| Compound | Space group | System | Functional | Result |
|---|---|---|---|---|
| Zr4GaNi2 | Cmcm | (130) face | an ML model of the study of adsorption in HSE06+D4 (starting from r2SCAN's structures) | adsorption energy of CO by HSE06+D4 -3.10 eV |
| Pd2Ni9Ga3 | Cmcm | (110) face | ML-RPBE | adsorption energy of O by RPBE 0.29 eV |
| CaSrHf2O6 | Fm-3m | (100) surface | an ML model of the study of adsorption in HSE06+D4 (starting from r2SCAN's structures) | adsorption energy of CO by HSE06+D4 -0.70 eV |
| Mg4SiC2 | Cmcm | (130) face | ML-BEEF-vdW, on RPBE's structures | adsorption energy of H by BEEF-vdW -0.73 eV |
| Ga2Al3As5 | Pmn21 | (010) surface | ML-RPBE | adsorption energy of OH by RPBE 0.37 eV |
| IrAu3Sn4 | Cmce | (010) face | an ML model of the study of adsorption in HSE06+D4 (starting from r2SCAN+U's structures) | adsorption energy of CO by HSE06+D4 -0.46 eV |
| ordered CdTe0.5Se0.5 | I-42d | (101) face | an ML model of the study of adsorption in HSE06+D4 (starting from r2SCAN's structures) | adsorption energy of F by HSE06+D4 0.83 eV |
| Sc3AlO6 | Ia-3 | (111) surface | ML-RPBE | adsorption energy of CO by RPBE -0.25 eV |
| Li3Rh4Ga | R-3m | (10-10) face | an ML model of the study of adsorption in HSE06+D4 (starting from r2SCAN's structures) | adsorption energy of O by HSE06+D4 -0.69 eV |
| Sc2CoAs3 | R-3m | (01-15) surface | ML-RPBE | adsorption energy of O by RPBE -0.64 eV |
| Ni4AlGe3 | Cm | (20-1) face | ML-r2SCAN | adsorption energy of F by r2SCAN -1.23 eV |
| Ti5Ga3 | I4/mcm | (101) surface | ML-BEEF-vdW, on RPBE's structures | adsorption energy of H by BEEF-vdW -1.09 eV |